BaScSn2Zn (No. 107) by ML-r2SCAN meta-GGA => formation energy per atom -0.56 eV/atom
Cu10Co2Sb4S13 (I-42m) by ML-r2SCAN meta-GGA => formation energy per atom -0.30 eV/atom
Mg30AlSnO32 (No. 123) by ML-r²SCANh => formation energy per atom -2.88 eV/atom
UAu2Ge2 (No. 139) by ML-r2SCAN meta-GGA => formation energy per atom -0.30 eV/atom